In place of calculations or measurements, all entries below give a machine-learned model's estimate of what the named method would yield. Some random noise has been added.

For a system consisting of the F_i defect next to the Mo_i defect in θ-Al2O3, the ML-estimated HSE06 binding energy (separated minus paired, all defects neutral) is 5.2 eV.
Note on interstitial Au in the first coordination shell of a single Si atom replacing Te in zinc-blende CdTe (remark: all defects neutral): pair binding energy with ML-estimated HSE06 is 1.04 eV.
Note on the 1NN complex of a single Cl adatom with an empty S lattice site in monolayer MoS2: association energy (energy released on pairing, with all species neutral) with ML-estimated HSE06 is 4.1 eV.
Going by ML-estimated HSE06, the pair dissociation energy (energy needed to split the neutral pair into isolated neutral defects) for H on the O sublattice as a nearest neighbour of one H atom in place of a host O atom in zircon, ZrSiO4 should be -0.8 eV.
The entry for a complex of one Sb atom in place of a host Ga atom and the Zn_Ga substitutional defect at nearest-neighbour separation in InGaAs2 records the ML-estimated HSE06 binding energy (drop in energy from two distant neutral defects to one neutral pair) as 1.0 eV.
Q: What is the ML-estimated HSE06 pair stabilization energy (energy saved by combining two neutral defects into a neutral complex) for a defect pair in InGaZnO4 with a single Ta interstitial next to one Ta atom in place of a host Ga atom? A: -1.1 eV.
Here the pairing energy (isolated neutral defects minus neutral pair, positive if bound) for the first-neighbour pair formed by the Ag interstitial and substitutional B on the Sc site in bixbyite Sc2O3 is given by ML-estimated HSE06 as 2.8 eV.
For a system consisting of O at an interstitial site adjacent to the Al_i defect in Y2O3 (Ia-3), the ML-estimated HSE06 binding energy (drop in energy from two distant neutral defects to one neutral pair) is 5.6 eV.
According to ML-estimated HSE06, the pair stabilization energy (energy saved by combining two neutral defects into a neutral complex) for a single Mo atom replacing W next to the W vacancy in monolayer WS2 equals 0.5 eV.
The ML-estimated HSE06 number for the neutral-pair binding energy of one Ag atom in place of a host Ti atom next to the W_Sr substitutional defect in tetragonal SrTiO3 is about 5.1 eV.
Turning to Bi at a site normally held by F as a nearest neighbour of the Cl_i defect in CaF2 (remark: all defects neutral), the ML-estimated HSE06 pairwise binding energy amounts to 4.4 eV.
The value we adopt for the ML-estimated HSE06 pair binding energy (neutral charge states, negative if unbound) of zinc-blende CdTe with the Ni-on-Cd substitution sitting right next to N on the Te sublattice is about 1.4 eV.
With the ML-estimated HSE06 functional, the binding energy (energy released when two neutral defects form a neutral pair) for the first-neighbour pair formed by B occupying one Ti site and a single Sb atom replacing Ti in TiO2 (I41/amd) works out to about 3.63 eV.
